Estimated by a model fitted to DFT

compound	functional	remark	result
film of CoSn(0001) on Al(111)	ML-predicted r2SCAN+rVV10	-	work of interfacial separation 3.41 J/m^2
Cmcm YGe(010) on P42/mnm Ti2N(111)	ML-predicted r2SCAN+rVV10	-	work of interfacial separation 2.94 J/m^2
film of NbSi2(0001) on HfS2(0001)	ML-predicted r2SCAN+rVV10	this method failed a lab check: work of separation	work of interfacial separation 0.78 J/m^2
film of BaMoO3(100) on TiSi2(010) (Cmcm)	ML-predicted r2SCAN+rVV10	-	work of interfacial separation 2.9 J/m^2
Al(111) on Ta2O5(110) (B-type pentoxide structure)	ML-predicted r2SCAN+rVV10	this method failed a lab check: a work of adhesion's change between two substrates	work of separation (WoS) 1.19 J/m^2
film of Co2FeAl(110) on NbSe3(001)	ML-predicted r2SCAN+rVV10	-	work of interfacial separation 1.87 J/m^2
film of Y3Ge4(001) on Na2Te(110)	ML-predicted r2SCAN+rVV10	this method failed a lab check: work of separation	work of interfacial separation 0.87 J/m^2
film of LaMg2(110) on Y2C(0001)	ML-predicted r2SCAN+rVV10	-	work of interfacial separation 1.65 J/m^2
Fm-3m ThGe(100) on P63mc CdS(10-10)	ML-predicted r2SCAN+rVV10	this method failed a lab check: work of separation	work of interfacial separation 1.07 J/m^2
film of Zr2InN(0001) on TaIrTe4(001)	ML-predicted r2SCAN+rVV10	-	work of interfacial separation 1.63 J/m^2
film of Pd3Te2(010) on TiGe2(111)	ML-predicted r2SCAN+rVV10	-	work of interfacial separation 1.95 J/m^2
film of CrB(010) on NdHg(100)	ML-predicted r2SCAN+rVV10	-	work of interfacial separation 3.6 J/m^2
film of Ta2C(01-11) on AlB2(10-12)	ML-predicted r2SCAN+rVV10	-	work of interfacial separation 3.34 J/m^2
film of VN(100) on hexagonal NbN(10-10)	ML-predicted r2SCAN+rVV10	-	work of interfacial separation 3.24 J/m^2
film of β-W(100) on BeSe(100)	ML-predicted r2SCAN+rVV10	this method failed a lab check: work of separation	work of interfacial separation 2.55 J/m^2
film of DyH2(110) on KF(100)	ML-predicted r2SCAN+rVV10	this method failed a lab check: work of separation	work of interfacial separation 0.36 J/m^2